a-ScO1.29N0.14/Si3Ge heterojunction; ML-r2SCAN with hybrid band edges (remark: a learned potential made the glass; this method failed a lab check); electron barrier: 1.69 eV
amorphous SiO2/HfO2 with an oxide layer of 75% P and 25% Ba; ML-r2SCAN (remark: a learned potential made the glass; this method failed a lab check; the HfO2 is largely crystalline); threshold shift: -0.749 V
PtPdIr (space group C2, #5); ML-r2SCAN; predicted band gap: 0.00 eV
amorphous W–Te–Se–S (13 at.% W, 21 at.% Te, 37 at.% Se and 29 at.% S); ML-r2SCAN+rVV10 (remark: a learned potential made the glass); formation energy: -0.14 eV/atom
a-Sr0.8Ti0.2O1.2/1L-WS2 heterojunction; ML-r2SCAN with hybrid band edges (remark: a learned potential made the glass; this method failed a lab check); electron barrier: 3.15 eV
WVFrO6 (space group Imma, #74); ML-r2SCAN; hole mass: 2.16 m_e
NbSc2Cl6 (space group C2/m, #12); ML-r2SCAN+rVV10; predicted band gap: 0.52 eV
K2ZnS2O6 (space group R-3m, #166), at 300 K; ML-r2SCAN; isotopically pure lattice thermal conductivity: 1.57 W/(m K)
Bi2Sn6Sc4O21 (space group P-1, #2); ML-HSE06; electronic permittivity: 4.42
Y4HfNi16P4Pd2 (space group R3m, #160), neutral Vac_Pd defect, Pd-rich; ML-r2SCAN; formation energy: 1.16 eV
P-4m2 CdZnTe2(100) [zincblende (110)] on I4/mmm Pr2O2Te(103); ML-r2SCAN+rVV10 (remark: this method failed a lab check); work of separation: 0.54 J/m²
ReWTi2 (space group Fm-3m, #225); ML-r2SCAN; formation energy: -0.13 eV/atom
Zr(10-10)/1L-WS2 junction; ML-r2SCAN+rVV10 with HSE06 band edges (remark: this method failed a lab check); electron barrier: 0.75 eV
Ga2AlTi3Ta3C3 (space group P4_2/m, #84); ML-LDA; bulk modulus: 194 GPa
Ru3SnGa9Ca4 (space group R32, #155); ML-PBEsol; phonon-limited resistivity at 300 K: 83 μΩ cm
cubic ScPtSb(110) grown on cubic PoO2(110); ML-r2SCAN+rVV10 with HSE06 band edges; valence offset (film less substrate): 2.65 eV
Na2TeO3 (space group P-3, #147), Vac_O defect; ML-r2SCAN with HSE06 band edges (remark: further charges may be stable); transition level above valence band (0/-1): 4.24 eV
amorphous Al–Ge–Se–S (13 at.% Al, 15 at.% Ge, 32 at.% Se and 40 at.% S); ML-r2SCAN (remark: a learned potential made the glass); static dielectric constant: 7.6
CeVO4 (space group P2/c); ML-r2SCAN+U (remark: without LO-TO splitting); highest zone-center phonon frequency: 812 cm-1
Fm-3m Au(110) on P42/mnm SnO2(110); ML-r2SCAN+rVV10 with HSE06 band edges (remark: this method failed a lab check); electron barrier: -0.04 eV
SnZn12Hg3Se16 (space group I-4m2, #119); ML-DD-RSH-CAM with spin-orbit coupling; predicted band gap: 1.08 eV
tetragonal InBi(001) on a cubic V3Si(100) substrate, fit 3; ML-r2SCAN+rVV10 (remark: this method failed a lab check); work of separation: 1.98 J/m²
Ga4Pt2Ni2ZrHf2 (space group Pm, #6); ML-r2SCAN; formation energy: -0.79 eV/atom
Hf6Se (space group C2/c); ML-r2SCAN (remark: without LO-TO splitting); highest zone-center phonon frequency: 221 cm-1